ML-r²SCAN predicts that SrRhSi2 in Cmcm has a resistivity ρ at 300 K of 29.1 uOhm cm.

ML-r²SCAN predicts that amorphous SiO2/HfO2 with an oxide layer of 50% Gd and 50% V (remark: a learned potential made the glass; this method failed a lab check; the HfO2 is largely crystalline) has a V_t shift of -0.259 V.

ML-r²SCAN predicts that hexagonal La-Y-Ag compound La2YAg6(11-21) in P6/mmm has a work function of 3.28 eV.

ML-r²SCAN predicts that tetragonal Lu-Au-Al compound LuAuAl2 in P4/mmm has a modulus of rigidity of 56 GPa.

ML-TASK predicts that C12H10AgN5O3 in P-1 has an estimated bandgap of 2.87 eV.

ML-HSE predicts that amorphous Si27Sb5Se68 (remark: a learned potential made the glass) has an estimated band gap (tail states excluded) of 2.77 eV.

ML-r²SCAN gives PtSc on amorphous HfO2 (remark: a learned potential made the glass; this method failed a lab check) an effective work function of the metal on the dielectric of 3.55 eV.

ML-r2SCAN+rVV10 gives monoclinic strontium lead tin telluride SrPb2Sn3Te6(131) in C2/m an ionization potential of 4.44 eV.

ML-r2SCAN+rVV10 predicts that tetragonal CdLiPS4 in I-4 has an isotopically pure average lattice thermal conductivity at 300 K (r2SCAN, BTE) of 2.73 W/m-K.

ML-r²SCAN gives the (310) surface of Ho2InZn2 in P4/mbm a specific surface energy of 1.29 J/m².

ML-HSE predicts that tetragonal potassium pentafluoroaluminate in P4/mmm has an ε_inf of 1.86.

ML-r²SCAN predicts that Pd6In5Ga in Cmmm has a plasma frequency ω_p of 7.04 eV.

ML-r²SCAN predicts that a VZn3/GaN(10-10) Schottky contact has an energy per unit interface area of 1.52 J/m².

ML-r²SCAN gives orthorhombic lanthanum gallium nitride LaGa2N3 in Cmc2_1 (remark: without LO-TO splitting) an ω_max(Γ) of 704 cm^-1.

ML-r2SCAN with hybrid band edges gives amorphous Ca0.9Hf0.1O1.1 on Ge (remark: a learned potential made the glass; this method failed a lab check) a conduction band offset (insulator relative to the semiconductor) of 2.18 eV.

ML-HSE gives orthorhombic iron indium telluride FeIn2Te4 in Pmn2_1 an ε_inf of 8.1.

ML-HSE06+D3 predicts that orthorhombic GdBaO2I in Pnma has an ε_inf of 3.90.

ML-r²SCAN predicts that rhombohedral scandium tantalum chromium oxide Sc3Ta4CrO16 in R32 has an ion-clamped dielectric constant (r²SCAN) of 5.17.

ML-HSE gives monoclinic cesium erbium lithium telluride CsEr2LiTe4 in P2/m (remark: 4f levels left out) an estimated bandgap of 1.69 eV.

ML-r2SCAN+rVV10 predicts that ZnGaInS4 in I-4 has a B_0 of 46.1 GPa.

ML-r²SCAN predicts that tetragonal potassium titanium oxide K2TiO5 in I-42d has an isotopically pure average lattice thermal conductivity at 300 K (r2SCAN, BTE) of 1.16 W/m-K.

ML-r2SCAN+rVV10 with HSE06 band edges gives ML α-In2Se3 (tetrahedral In down) in contact with Cu(100) (remark: this method failed a lab check) an E_c − E_F at the interface of 0.21 eV.

ML-r²SCAN predicts that MgBe4B2N2 in R-3m (remark: without LO-TO splitting) has an ω_max(Γ) of 1025 cm^-1.

ML-r2SCAN+U predicts that Cs2V6NiMo5O29 in P-1 has a B_0 of 40.2 GPa.